Machine-learning estimates, not calculations

[surrogate HSE06] rock-salt MgO, Na_Mg substitutional defect directly beside one Ni atom in an interstitial position (remark: shallow levels aren't counted): +2/+1 ionization level above the VBM = 0.93 eV
[surrogate HSE06] zinc-blende GaAs (space group F-43m), complex of substitutional Sb on the Ga sublattice and an As vacancy (remark: shallow levels aren't counted): transition level above valence band (0/-1) = 1.31 eV
[ML-estimated r2SCAN] WSe2 (space group P63/mmc), interstitial Fe atom [+1], bulk 2H: energy barrier for diffusion (excluding formation) = 0.86 eV
[ML-predicted HSE06] wurtzite ZnO, single Li interstitial and substitutional Br on the O site side by side: binding energy with the Fermi level at the valence band's top = -0.36 eV
[ML-predicted HSE06] 4H-SiC, substitutional platinum on the carbon sublattice next to interstitial hydrogen (remark: shallow levels aren't counted): position of the +2/+1 level above the VBM = 0.65 eV
[estimated HSE06] ZnTe (space group F-43m), complex of the C_i defect and substitutional In on the Zn site at nearest-neighbour separation (remark: shallow levels aren't counted): transition level above valence band (+1/0) = 1.02 eV
[surrogate r2SCAN] ZrSiO4 (space group I41/amd), migration of interstitial tantalum, zircon-type, charge +3: kinetic barrier to long-range diffusion = 0.59 eV
[ML-estimated HSE06] germanium, Ag on Ge's site next to Si on Ge's site: equilibrium binding energy at the valence band's top = 0.03 eV
[ML-estimated r2SCAN] TaC (space group Fm-3m), Na(Ta) diffusing via V(Ta), rock-salt: kinetic barrier to long-range diffusion = 4.59 eV
[ML-estimated HSE06] GaN (space group P63mc), diffusing Zr interstitials in charge state +3, wurtzite: migration barrier = 1.74 eV
[estimated HSE06] monoclinic ZrO2 (space group P21/c), Ca on Zr's site next to interstitial Co (remark: shallow levels aren't counted): transition level above valence band (+2/+1) = 0.36 eV
[ML-r2SCAN] SiO2, As(i) carrying total charge +3, α-quartz: hopping barrier for long-range diffusion = 0.53 eV
[ML-estimated HSE06] CaF2 (space group Fm-3m), Be atom at an interstitial site next to an extra, interstitial H atom: binding energy of the complex formed via Be_i(+2) + H_i(-1) → Be_i–H_i(+1) = 2.91 eV
[ML-HSE06] C (space group Fd-3m), nearest-neighbor pair of a Cu_i interstitial and a Ge_C substitution: fixed-charge binding energy for Ge_C(0) + Cu_i(+1) → Ge_C–Cu_i(+1) = -0.01 eV
[ML-HSE06] β-Si3N4, Te_N-V_Si complex: binding energy of the pair in charge state +1 = 6.25 eV
[ML-predicted HSE06] hexagonal La2O3 (space group P-3m1), extra Cu atom between lattice sites next to interstitial Li: stabilization energy of the pair in Cu_i(+3) + Li_i(+1) → Cu_i–Li_i(+4) = -0.17 eV
[ML-HSE06] Si2N2O (space group Cmc21), 0 state of C atom at an interstitial site, orthorhombic: migration barrier = 2.11 eV
[estimated HSE06] litharge-type SnO, C on the O sublattice directly beside the Ga_Sn substitutional defect (remark: shallow levels aren't counted): transition level for +3/-1 relative to the VBM = 0.6 eV
[surrogate HSE06] GeO2 (space group P3121), Ga_i(-1), α-quartz: migration barrier = 1.31 eV
[estimated HSE06] baddeleyite-type HfO2, nearest-neighbor pair of oxygen on the hafnium site and molybdenum in place of one hafnium atom: energy gain upon Mo_Hf(+2) + O_Hf(+2) → Mo_Hf–O_Hf(+4) = -0.32 eV
[surrogate r2SCAN] bixbyite Sc2O3, As on the O site paired with a O vacancy in the -1 charge state: rate-limiting migration barrier = 3.18 eV
[estimated HSE06] HfZrO4 (space group Pc), In occupying one Hf site adjacent to the La_Zr substitutional defect, an ordered alloy (remark: shallow levels aren't counted): position of the +1/0 level above the VBM = 0.56 eV
[ML-predicted HSE06] zinc-blende GaSb, Sn in interstitial configuration with charge 0: kinetic barrier to long-range diffusion = 0.84 eV
[ML-r2SCAN] CoSi2 (space group Fm-3m), Mg_Si + V_Si complex, fluorite-type: diffusion barrier = 1.91 eV
[estimated HSE06] β-Ga2O3, Be replacing a Ga atom paired with Mo at a Ga site: binding energy for Be_Ga(-1) + Mo_Ga(+1) → Be_Ga–Mo_Ga(0) = 0.55 eV
[surrogate HSE06] In0.5Ga0.5As, with In and Ga in alternate (001) planes (the real alloy is mostly random), 0 state of the Re interstitial: migration barrier = 0.73 eV
[surrogate HSE06] α-Al2O3, F at an interstitial site immediately neighbouring the Fe-on-Al substitution: binding energy of the complex formed via Fe_Al(-2) + F_i(-1) → Fe_Al–F_i(-3) = -0.39 eV
[ML-predicted HSE06] cubic Y2O3, complex of Ge in place of one Y atom and Zn on the Y site (remark: shallow levels aren't counted): ε(+2/+1) − E_V = 0.77 eV
[ML-predicted r2SCAN] zircon-type hafnium orthosilicate (space group I4₁/amd), interstitial vanadium diffusion, +5 charge state: migration barrier = 1.09 eV
[ML-estimated HSE06] wurtzite BeO (space group P63mc), single Co interstitial adjacent to Nb on the Be sublattice: binding energy (attraction positive) for Nb_Be(+2) + Co_i(+2) → Nb_Be–Co_i(+4) = -2.01 eV
[ML-predicted r2SCAN] InP (space group F-43m), interstitial Ni atoms with charge 0, zinc-blende: hopping barrier for long-range diffusion = 0.74 eV
[ML-predicted HSE06] crystalline InGaZnO4, with Ga and Zn ordered in rows, tellurium substituting for oxygen beside indium substituting for gallium: energy lowering upon pairing, In_Ga(0) + Te_O(+2) → In_Ga–Te_O(+2) = 0.14 eV